amorphous Mg60Si40 oxynitride with 44% N / ML-r2SCAN+rVV10 (remark: a learned potential made the glass) / average bond length: 1.937 Å
amorphous As18Ge33Te49 / ML-r2SCAN+rVV10 (remark: a learned potential made the glass) / average bond length: 2.627 Å
non-crystalline In-Si-Sn-O (cation ratio In:Si:Sn = 56:38:6) / ML-r2SCAN+rVV10 (remark: a learned potential made the glass) / average bond length: 1.987 Å
amorphous Al42As32P6Te20 / ML-r2SCAN+rVV10 (remark: a learned potential made the glass) / average bond length: 2.465 Å